Estimates for ideal, clean interfaces

Calculations on a LaSe(100) (Fm-3m)/Tm(0001) (P6_3/mmc) junction with ML-predicted r²SCAN+rVV10 yield a work of interfacial separation of 1.57 J/m2. Calculations on the Os(0001)–HfC(001) interface with ML-predicted r²SCAN+rVV10 (remark: this method has passed no lab check, and failed one on pairs that react) yield a work of separation (WoS) of 3.42 J/m2. With ML-predicted r²SCAN+rVV10, we obtain for a MoS2(0001) (R3m)/BaTiO3(11-20) (R3m) junction a work of interfacial separation of 0.41 J/m2. Calculations on P6/mmm HfB2(11-20) on P-3m1 Ta2C(10-10) with ML-predicted r²SCAN+rVV10 yield a work of interfacial separation of 5.13 J/m2. Calculations on a PdCoO2(01-15) (R-3m)/MgB9N(0001) (R-3m) junction with ML-predicted r²SCAN+rVV10 (remark: this method failed a lab check: work of separation) yield a work of interfacial separation of 2.94 J/m2. With ML-predicted r²SCAN+rVV10, we obtain for an Ag2F(10-10) (P-3m1)/AgAlS2(101) (I-42d) junction (remark: this method failed a lab check: work of separation) a work of interfacial separation of 1.26 J/m2. With ML-predicted r²SCAN+rVV10, we obtain for R-3 Mo3Te4(10-11) on P21/c TaON(100) (remark: this method failed a lab check: work of separation) a work of interfacial separation of 0.71 J/m2. Calculations on a LuIr2(111) (Fd-3m)/ScPt(110) (Pm-3m) junction with ML-predicted r²SCAN+rVV10 yield a work of interfacial separation of 3.85 J/m2. Calculations on a HfSi(210) (Pnma)/PmPo(100) (Fm-3m) junction with ML-predicted r²SCAN+rVV10 yield a work of interfacial separation of 1.4 J/m2. With ML-predicted r²SCAN+rVV10, we obtain for a LaMg3(110) (Fm-3m)/ScGe(010) (Cmcm) junction a work of interfacial separation of 1.49 J/m2. With ML-predicted r²SCAN+rVV10, we obtain for a HfMo2(110) (Fd-3m)/CsBr(110) (Pm-3m) junction (remark: this method failed a lab check: work of separation) a work of interfacial separation of 0.85 J/m2. With ML-predicted r²SCAN+rVV10, we obtain for a Cu3NbS4(100) (P-43m)/SnO(001) (P4/nmm) junction a work of interfacial separation of 0.7 J/m2. Calculations on a Co(111) (Fm-3m)/Te3SeO8(001) (P-1) junction with ML-predicted r²SCAN+rVV10 (remark: this method failed a lab check: work of separation) yield a work of interfacial separation of 1.53 J/m2. With ML-predicted r²SCAN+rVV10, we obtain for a TaP(103) (I4_1md)/PdGa(110) (P2_13) junction a work of interfacial separation of 2.27 J/m2. Calculations on a Fe(100) (Im-3m)/Sb2Se3(100) (Pnma) junction with ML-predicted r²SCAN+rVV10 (remark: this method failed a lab check: work of separation) yield a work of interfacial separation of 1.96 J/m2. Calculations on a TiPtGe(110) (F-43m)/NiFe2O4(100) (Imma) [spinel (110)] junction with ML-predicted r²SCAN+rVV10 yield a work of interfacial separation of 2.82 J/m2.